Approximate values from a learned model for known or invented materials

- Bi2RhS4 in C2/m: ML-r²SCAN average linear thermal expansion coefficient at room temperature 13.7 ppm/K
- Sn5Ta3O12F in Pc: ML-r²SCAN predicted band gap 2.05 eV
- AlxGa1−xP (x = 0.625)/Al0.75Ga0.25As0.125P0.875 interface, coherently strained to (001)-oriented GaAs: ML-HSE06 + spin-orbit coupling (remark: this method failed a lab check) band offset VBM(first layer) − VBM(second layer) 0.03 eV
- TaO(AsO4) in Cc, (221) face, from the bulk band edges: ML-HSE06 ionization energy 10.19 eV